Surrogate-model predictions (not simulated directly)

With ML-HSE06 + SOC, we obtain for the junction between AlGaSb (87.5% Al) and InAlAs (25% In) on InAs(001) (remark: this method failed a lab check) a conduction band lineup (In0.25Al0.75As measured from Al0.875Ga0.125Sb) of -0.47 eV.
With ML-HSE06 + SOC, we obtain for the junction between InAlP (75% In) and SiGe (96.875% Ge) on Si0.65625Ge0.34375(110) (remark: this method failed a lab check) a conduction band lineup (Si0.03125Ge0.96875 measured from In0.75Al0.25P) of -0.02 eV.
Calculations on the junction between AlAs and In0.5Al0.4375Ga0.0625P on InP(001) with ML-HSE06 + SOC (remark: this method failed a lab check) yield a conduction band lineup (In0.5Al0.4375Ga0.0625P measured from AlAs) of 0.01 eV.
With ML-HSE06 + SOC, we obtain for the junction between ZnTe and In0.8125Al0.125Ga0.0625As0.75Sb0.25 on GaSb(001) (remark: this method failed a lab check) a conduction band lineup (In0.8125Al0.125Ga0.0625As0.75Sb0.25 measured from ZnTe) of -1.33 eV.
Calculations on the junction between GaAsSb (68.75% Sb) and InAsP (31.25% P) on InP(110) with ML-HSE06 + SOC (remark: this method failed a lab check) yield a conduction band lineup (InAs0.6875P0.3125 measured from GaAs0.3125Sb0.6875) of -0.56 eV.
Calculations on the junction between InP and InAlAs (25% In) on In0.05Ga0.95As(001) with ML-HSE06 + SOC (remark: this method failed a lab check) yield a conduction band lineup (In0.25Al0.75As measured from InP) of 0.42 eV.
Calculations on the junction between CdSSe (87.5% Se) and ZnCdSe (25% Zn) on ZnTe(001) with ML-HSE06 + SOC (remark: this method failed a lab check) yield a conduction band lineup (Zn0.25Cd0.75Se measured from CdS0.125Se0.875) of 0.12 eV.
With ML-HSE06 + SOC, we obtain for Al0.9375Ga0.0625N/In0.375Al0.625N on GaN(0001) (remark: this method failed a lab check) a conduction band lineup (In0.375Al0.625N measured from Al0.9375Ga0.0625N) of -1.58 eV.
With ML-HSE06 + SOC, we obtain for the junction between AlGaSb (87.5% Al) and InAlSb (62.5% In) on GaSb(110) (remark: this method failed a lab check) a conduction band lineup (In0.625Al0.375Sb measured from Al0.875Ga0.125Sb) of -0.24 eV.
Calculations on the junction between Zn0.625Cd0.375S0.125Se0.875 and GaAs on Zn0.6875Cd0.3125S(110) with ML-HSE06 + SOC (remark: this method failed a lab check) yield a conduction band lineup (GaAs measured from Zn0.625Cd0.375S0.125Se0.875) of 0.31 eV.
Calculations on the junction between Ge and AlP on Ge(110) with ML-HSE06 + SOC (remark: this method failed a lab check) yield a conduction band lineup (AlP measured from Ge) of -0.27 eV.
With ML-HSE06 + SOC, we obtain for In0.6875Al0.3125As/In0.1875Al0.8125As0.125Sb0.875 on In0.625Al0.375As(110) (remark: this method failed a lab check) a conduction band lineup (In0.1875Al0.8125As0.125Sb0.875 measured from In0.6875Al0.3125As) of 0.58 eV.